Estimates for ideal, clean interfaces

Crystal & Theory & Remark & Work of separation [J/m²] \\
\hline
Al3Sc(111) bonded to aluminium diboride-structured ScB2(10−11) & surrogate r2SCAN+rVV10 & this method has passed no lab check, and failed one on pairs that react & 2.51 \\
NbIr(101)/CuAl2(110) stack & surrogate r2SCAN+rVV10 & - & 3.95 \\
Cmce Ga(001) on Im-3m Na(110) & surrogate r2SCAN+rVV10 & - & 1.18 \\
Cu(100)/Ir4Si5(001) stack & surrogate r2SCAN+rVV10 & - & 3.17 \\
I23 Bi12GeO20(100) on Pm-3m Sr3BiN(100) & surrogate r2SCAN+rVV10 & - & 1.44 \\
P-31m PbSb2O6(10-12) on Ibam SiS2(010) & surrogate r2SCAN+rVV10 & - & 0.32 \\
R-3m MoB2(10-11) on R-3m PtCoO2(01-12) & surrogate r2SCAN+rVV10 & - & 3.25 \\
P63/mmc Mg(0001) on Im-3m Ra(100) & surrogate r2SCAN+rVV10 & - & 0.79 \\
Im-3m Fe(110) on P63/mmc PtSn(10-11) & surrogate r2SCAN+rVV10 & - & 3.21 \\
As(0001)/YGe(010) stack & surrogate r2SCAN+rVV10 & - & 1.25 \\
Ru(0001)/AgGaSe2(110) stack & surrogate r2SCAN+rVV10 & this method failed a lab check: work of separation & 1.99 \\
Lu2Si2O7(010)/AgGaSe2(110) stack & surrogate r2SCAN+rVV10 & - & 0.93 \\
ScF3(100)/KN3(112) stack & surrogate r2SCAN+rVV10 & - & 0.88 \\
Fm-3m Fe3Al(100) on Pbca PdS2(001) & surrogate r2SCAN+rVV10 & this method failed a lab check: work of separation & 2.92 \\
LaB6(111)/MnPS3(001) stack & surrogate r2SCAN+rVV10 & this method failed a lab check: work of separation & 0.52 \\
Gd2BiO2(001)/MoP(0001) stack & surrogate r2SCAN+rVV10 & - & 3.34 \\